In₄SrO₇ in Pmn2₁, #31, chlorine atom occupying an oxygen lattice site by ML-HSE06 (remark: further charges may be stable) -> (1+/0) level's depth below the conduction band minimum 0.00 eV
MgB₄O₆F₂ in P1̄, #2, calculated at 300 K by ML-r²SCAN -> median MFP of heat-carrying phonons 4.2 nm
Zr₅AlS₈ in C2/m, #12 by ML-r²SCAN -> ρ0 × λ 28.9 ×10⁻¹⁶ Ω m²
Ca₄SbPO in I4mm, #107 by ML-r²SCAN -> largest longitudinal component of the piezoelectric stress tensor in any direction 0.70 C/m²
Ga₂As₃O₉F₃ in P6₃/m, #176 by ML-r2SCAN shifted to the HSE06 gap -> static index of refraction (electronic only) 1.64
HgCu₂ in P6̄2m, #189 by ML-r²SCAN -> position of the lowest plasmon resonance 10.3 eV
trigonal Ge₂As₂Te₅(0001) covered by tetragonal Sr₂TiO₄(001) by ML-r2SCAN+rVV10 -> interfacial dipole shift -0.61 eV
C₁₄H₁₂CuN₄O₄ in P2₁/c, #14 by ML-r2SCAN+rVV10 -> estimated minimum direct band gap 1.95 eV
Ca2Pd6P3 in P-62m by ML-r²SCAN -> elastic tensor component C33 186 GPa
V₂CrRbS₇ in P2/c, #13 by ML-r2SCAN+U -> highest phonon frequency ω_max 477 cm⁻¹
Nb₂Bi₄O₁₁ in P1̄, #2, calculated at 300 K by ML-r²SCAN -> phonon thermal conductivity for a grain size of 100 nm 1.14 W m-1 K-1
AuRh₆PdTi₂Hf₂ in Cmmm, #65 by ML-r²SCAN -> imaginary dielectric function ε2 (interband only) at 0.5 eV 39.2
FeLu2SbO7 in Imma by ML-r2SCAN+U -> hydrostatic bulk modulus 192 GPa
TlBaO₅P in C2/c, #15 by ML-r2SCAN + SOC -> valence-band spin-splitting coefficient α 0.0000 eV Å
LiRb₄ClO₆ in C2/m, #12 by ML-r2SCAN shifted to the HSE06 gap -> Vd 39.6
SnAg₂SrSeO₃ in P1, #1, calculated at 300 K by ML-r2SCAN+rVV10 -> lattice component of thermal diffusivity 0.40 mm²/s
RhPtNiIn₄ in P4₂nm, #102 by ML-r²SCAN -> imaginary dielectric function ε2 (interband only) at 3 eV 11.5
HfZrRh2 in P1 by ML-r²SCAN -> estimated fundamental gap including spin–orbit effects 0.00 eV
InPbTeO₆ in P3̄1c, #163 by ML-r²SCAN -> formation energy with SOC -1.21 eV/atom
VAl₃O₇ in Cmcm, #63 by ML-HSE06 -> below-bandgap Fresnel reflectance 0.119
MnCoRu in I4mm by ML-r²SCAN -> Pugh's ductility index (B/G) 1.78
ZnPt₅Pd₂ in I4/mmm, #139 by ML-r²SCAN -> ρ0 × λ 9.5 ×10⁻¹⁶ Ω m²
Ir₅Zr₄Al in P4/mmm, #123 by ML-r²SCAN (remark: probably metallic, and in good metals electrons carry most of the heat) -> minimum lattice thermal conductivity 0.744 W m-1 K-1
NiSc₆Zr₂Mg₇N₁₆ in P3̄1m, #162 by ML-r²SCAN -> imaginary dielectric function ε2 (interband only) at 1.25 eV 4.11